At the ML-DFT (r2SCAN) level, Ni8Co4In5Al10Ba in Cmmm, no. 65 shows a modulus of rigidity of 56 GPa.
At the ML-DFT (r2SCAN) level, Y3Lu4Mg15Si3H9 in P1 shows a modulus of rigidity of 34.4 GPa.